Calculated results with some random noise added

wurtzite BeO, F at a site normally held by O as a nearest neighbour of a vacant O site by approximate HSE06 -> transition level above valence band (0/-1) 7.37 eV
cubic In2O3, substitutional Hf on the In site as a nearest neighbour of a vacancy left by a missing O atom by approximate HSE06 -> +3/+2 ionization level above the VBM 2.68 eV
α-quartz SiO2 [P3221], Hf on Si's site next to N on O's site by approximate HSE06 -> +1/0 level, VBM-referenced 1.63 eV
c-Si, As on Si's site next to Pt on Si's site by approximate HSE06 -> +1/0 thermodynamic level (from VBM) 0.5 eV
diamond (C), vacancy on the C sublattice adjacent to substitutional B on the C site by approximate HSE06 -> thermodynamic charge transition level (-1/-2) from the valence band 4.22 eV
4H-SiC [P63mc], complex of Be in place of one Si atom and a Mg atom occupying a Si site by approximate HSE06 (remark: Be_Si–Mg_Si(-4) may not be converged) -> transition level for -3/-4 relative to the VBM 2.86 eV
monoclinic ZrO2 [P21/c], C on the O site paired with C on the O site by approximate HSE06 (remark: a level of C_O–C_O may be missing) -> thermodynamic charge transition level (+2/+1) from the valence band 3.54 eV
wurtzite GaN [P63mc], vacancy on the Ga sublattice next to a single Fe atom replacing Ga by approximate HSE06 -> transition level for +1/0 relative to the VBM 0.32 eV
hexagonal GeO2, nearest-neighbour pair of Al substituting for Ge and a single Si atom replacing Ge by approximate HSE06 -> +1/0 thermodynamic level (from VBM) -0.03 eV
wurtzite AlN [P63mc], complex of substitutional beryllium on the aluminum sublattice and a V_Al vacancy by approximate HSE06 (remark: Be_Al–v_Al can rearrange into a lower defect) -> transition level above valence band (-1/-2) 2.59 eV
Cu2O [Pn-3m], single O vacancy in the first coordination shell of Cl on the O sublattice by approximate HSE06 -> 0/-1 thermodynamic level (from VBM) 1.27 eV
baddeleyite-type HfO2, Nb at a site normally held by Hf and interstitial N side by side by approximate HSE06 (remark: Nb_Hf–N_i(-2) can rearrange into a lower defect; Nb_Hf–N_i can rearrange into a lower defect) -> E(0/-2) − E_VBM 3.35 eV